Estimates, from a fitted model

Columns: ML-estimated fundamental gap [electron volts]; ML-estimated compression modulus [gigapascals]; ML-estimated enthalpy of formation ΔH_f [eV/atom]
NaGeAsS4: 2.5 19.7 -0.60
Al0.34Ga1.52Y0.112In0.028O3: 5.2 183 -2.54
Rb3Sb2Cl9: 2.8 14.7 -1.54
Tl0.8In0.4Sn0.6Se2 (I4/mcm): 1.3 23.6 -0.48
Rb0.8Fe1.6SeO0.06S0.94: 0.9 26.2 -0.83
Ag0.01Bi2Se2Te (Pnma): 0.29 40.1 -0.25
cubic ErNaCs2Br6 (Fm-3m): 5.5 17.2 -2.17
cubic ZnSrMgTeO6 (Fm-3m): 4.1 144 -2.28
KSbS3: 2.1 17.5 -0.66
Sb2As0.05Os0.95: 0.26 130 -0.09
Cu4Cr2I3: 1.3 38.2 -0.24
Cs3Sb0.66Bi1.34Cl9: 2.9 14.7 -1.60
InSrRb2Se4: 2.6 22.1 -1.40
Ge1.86Ag0.03Cu0.97Te4: 0.39 33.8 -0.14
AuAgS2: 0.9 42.4 -0.08
Li0.16Zn0.9Ge1.1Ga0.84N3: 3.1 172 -0.49
SiInCuSe4: 1.9 42.9 -0.56
Tl1.9Bi0.1O: 1.2 25.0 -0.61
Hg0.33Zn0.67Se: 1.2 60 -0.63
Ba0.1Eu0.9Bi2BrO4: 2.0 70 -2.01
Cs3SbPt3S10: 1.7 21.0 -0.67
Na2AgPSe4 (P-1): 2.1 28.6 -0.62
rhombohedral YFeBi2O6 (R3c): 2.1 90 -2.02
Cd3As0.99N1.01: 0.13 80 0.05